VNi4Sn15O21 (C2/m) by ML-r²SCAN+U => G 28.4 GPa
BaIr4S8 (C2/m) by ML-r2SCAN => G 63 GPa
CMnN2 (R-3m) by ML-r2SCAN => G 32.2 GPa
HfCu$_{2}$Al$_{3}$ (Pmm2) by ML-r2SCAN => G 77 GPa